Estimated by a model fitted to DFT

Crystal; Case; Method; Binding energy for W_Al(+3) + v_Al(0) → W_Al–v_Al(+3) [eV]
wurtzite AlN; W on Al's site next to a vacancy of Al; estimated HSE06; 0.52